Estimates, from a fitted model

Columns: ML-estimated band gap [eV]; ML-estimated bulk modulus [GPa]; ML-estimated isotropic shear modulus [GPa]
Cs2As2MnSe6 = 1.54 16.3 8.5
Li1.4K0.6Al2TeSe3 = 3.20 32.4 14.5
Al0.4Ga0.6Ag1.75Sb5.75Se11 = 1.02 31.8 13.0
Pb0.85Mg0.15S (Fm-3m) = 1.05 49.4 26.4
YPbBrO2 (I4/mmm) = 3.50 53 25.0
Sn0.9215Pb0.0285Al0.04Ga0.04Te = 0.34 35.8 18.6
CaAg2SnTe4 = 0.77 30.7 11.7
Na2CdSi0.15Ge1.85Se6 = 2.34 23.7 10.9